Estimates for ideal, clean interfaces

{"formula": "Pmmn Cu3Al(100) on Pm-3m NdZn(100)", "xc": "estimated r²SCAN+rVV10", "work of separation [J/m^2]": 2.46}
{"formula": "cubic BaSnO3(100) covered by cubic ScF3(110)", "xc": "estimated r²SCAN+rVV10", "work of separation [J/m^2]": 0.9}
{"formula": "Pm-3m CoAl(110) on Pm-3m PaIr3(100)", "xc": "estimated r²SCAN+rVV10", "work of separation [J/m^2]": 4.72}
{"formula": "sodalite-type Ca4Al6O13(100) covered by rhombohedral Ni3S2(10-11)", "xc": "estimated r²SCAN+rVV10", "remark": "this method failed a lab check: work of separation", "work of separation [J/m^2]": 0.57}